Within ML-r²SCAN, a neutral C vacancy in Hf5TiC6 [C2/m] (C-rich) is found to have a formation enthalpy of 1.01 eV.

Within ML-r²SCAN, RbSm(CO3)2 [C2/c] (at 300 K) is found to have a phonon thermal conductivity of the isotopically pure crystal of 1.35 W/m-K.

Within ML-r2SCAN+U, FeCo2Ni3RhO10 [Pmm2] (remark: without LO-TO splitting) is found to have an ω_max(Γ) of 669 cm^-1.

the InAlP (In content 6.25%)–Hg0.4375Zn0.5Mg0.0625Se heterointerface, pseudomorphic on InAs(110) was studied in ML-HSE06+SOC (remark: this method failed a lab check), where its VBO (In0.0625Al0.9375P relative to Hg0.4375Zn0.5Mg0.0625Se) equals 0.14 eV.

P63/mmc InSe(0001) on Fddd RuAl2(101) was studied in ML-r2SCAN+rVV10 with HSE06 band edges, where its VBO (InSe relative to RuAl2) equals -1.12 eV.

Sc3ZrCu4 [R-3m] was studied in ML-r²SCAN, where its B_0 equals 102 GPa.

Within ML-r2SCAN+rVV10, LaCd3As3 [P63/mmc] is found to have an estimated band-gap energy of 0.64 eV.

Within ML-HSE06+SOC, the In0.5Al0.375Ga0.125As–AlAsSb (Sb content 37.5%) heterointerface, pseudomorphic on InP(001) (remark: this method failed a lab check) is found to have a VBO (In0.5Al0.375Ga0.125As relative to AlAs0.625Sb0.375) of -0.13 eV.